Estimates, from a fitted model

For each compound: ML-estimated atomic volume Ω [Å³]; ML-estimated formation enthalpy [eV per atom]; ML-estimated bulk modulus [GPa]
Cl10 Rb4 Zn3, 28.8 -1.90 17
Cd1 Ho1 Ni4, 14.39 -0.36 140
triclinic Cl4 Cu7 K2 O14 Si4 (#2), 14.33 -1.85 53
Ag2 Cl7 Sc1 Zn1, 24.3 -1.49 23
Ba4 Ir3 La1 Rh12, 18.62 -0.29 130
MgF4, 12.52 -2.26 26
Ag2 Gd4 K2 Nb2 O13, 14.30 -2.87 110
Ni2 O1 Sn2, 15.30 -0.65 110
C₃H₉ON₆Cl, 9.71 -0.20 14
Ba2CdH6SNCl (P21/c), 16.48 -0.89 27
Ru2 Y1, 17.71 -0.26 170
Nb2VAgO8, 11.88 -2.38 130
As1 Cs1 O2, 22.4 -1.69 20
Sr₆Ga₄.₈₅Al₀.₁₅N, 28.4 -0.52 40
Al1 Ba1 Cu2 Ge1, 20.6 -0.37 62
Fe2 Si8 Yb1, 14.11 -0.35 140
Mn₂H₆C₆N₉Cl, 12.86 -0.09 23
KCu4AsSe4, 21.7 -0.37 34
Rb2In2B2O7, 14.53 -2.26 68
In₀.₂As₁.₈Se₃, 25.8 -0.19 24
LiAlSn, 21.7 -0.26 48
Ag18 C3 F7 Hg2 O9, 14.98 -0.74 60
SrNdFe2O5, 12.73 -2.58 130
Co₂Al₂.₄Pd₀.₆Si, 12.97 -0.60 170